Properties predicted by machine learning for real and hypothetical materials:

compound, functional, remark, result
Sr0.5Pb0.5Ti0.25Ge0.75O3/LaScO3 on KNbO3(001), an ML model of a dielectric-dependent hybrid with spin–orbit coupling, this method failed a lab check, conduction band offset of LaScO₃ with respect to Sr₀.₅Pb₀.₅Ti₀.₂₅Ge₀.₇₅O₃ 2.4 eV
"β-Al₀.₂₅In₀.₅Ga₁.₂₅O₃/β-Al₀.₇₅In₀.₅Ga₀.₇₅O₃ interface, strained to β-Al₀.₂₅Ga₁.₇₅O₃ (001)", an ML model of a dielectric-dependent hybrid with spin–orbit coupling, this method failed a lab check, conduction band offset of β-Al₀.₇₅In₀.₅Ga₀.₇₅O₃ with respect to β-Al₀.₂₅In₀.₅Ga₁.₂₅O₃ 0.2 eV
"lead titanate/K₀.₅Ag₀.₅Ta₀.₂₅Nb₀.₇₅O₃ interface, strained to GdScO₃ (001)", an ML model of a dielectric-dependent hybrid with spin–orbit coupling, this method failed a lab check, conduction band offset of K₀.₅Ag₀.₅Ta₀.₂₅Nb₀.₇₅O₃ with respect to PbTiO₃ -0.4 eV
"sodium niobate/SrTi₀.₇₅Zr₀.₂₅O₃ interface, strained to SrTiO₃ (001)", an ML model of a dielectric-dependent hybrid with spin–orbit coupling, this method failed a lab check, conduction band offset of SrZr₀.₂₅Ti₀.₇₅O₃ with respect to NaNbO₃ 0.4 eV
"potassium niobate/strontium zirconate interface, strained to SrHfO₃ (001)", an ML model of a dielectric-dependent hybrid with spin–orbit coupling, this method failed a lab check, conduction band offset of SrZrO₃ with respect to KNbO₃ 2.5 eV
"BaTi₀.₅Hf₀.₅O₃/BaSn₀.₅Hf₀.₅O₃ interface, strained to BaHf₀.₅Ti₀.₅O₃ (001)", an ML model of a dielectric-dependent hybrid with spin–orbit coupling, this method failed a lab check, conduction band offset of BaHf₀.₅Sn₀.₅O₃ with respect to BaHf₀.₅Ti₀.₅O₃ 2.2 eV
KNbO3/K0.5Ag0.5Nb0.25Sb0.75O3 on LaInO3(001), an ML model of a dielectric-dependent hybrid with spin–orbit coupling, this method failed a lab check, conduction band offset of K₀.₅Ag₀.₅Nb₀.₂₅Sb₀.₇₅O₃ with respect to KNbO₃ -0.5 eV
"strontium titanate/Ca₀.₅Pb₀.₅Sn₀.₅Ti₀.₅O₃ interface, strained to BiAl₀.₇₅Sc₀.₂₅O₃ (001)", an ML model of a dielectric-dependent hybrid with spin–orbit coupling, this method failed a lab check, conduction band offset of Ca₀.₅Pb₀.₅Sn₀.₅Ti₀.₅O₃ with respect to SrTiO₃ 1.0 eV
"sodium niobate/Bi₀.₅La₀.₅AlO₃ interface, strained to LaAl₀.₅Ga₀.₅O₃ (001)", an ML model of a dielectric-dependent hybrid with spin–orbit coupling, this method failed a lab check, conduction band offset of La₀.₅Bi₀.₅AlO₃ with respect to NaNbO₃ 1.0 eV
"β-Ga₁.₂₅Al₀.₇₅O₃/β-In₀.₅Al₁.₅O₃ interface, strained to β-Al₀.₇₅In₀.₂₅GaO₃ (001)", an ML model of a dielectric-dependent hybrid with spin–orbit coupling, this method failed a lab check, conduction band offset of β-Al₁.₅In₀.₅O₃ with respect to β-Al₀.₇₅Ga₁.₂₅O₃ 0.2 eV
"lanthanum scandate/potassium tantalate interface, strained to Ba₀.₅Sr₀.₅Zr₀.₇₅Ti₀.₂₅O₃ (001)", an ML model of a dielectric-dependent hybrid with spin–orbit coupling, this method failed a lab check, conduction band offset of KTaO₃ with respect to LaScO₃ -2.4 eV
"β-Ga₀.₅Al₁.₅O₃/β-Ga₀.₇₅Al₁.₂₅O₃ interface, strained to β-Ga₂O₃ (−201)", an ML model of a dielectric-dependent hybrid with spin–orbit coupling, this method failed a lab check, conduction band offset of β-Al₁.₂₅Ga₀.₇₅O₃ with respect to β-Al₁.₅Ga₀.₅O₃ -0.2 eV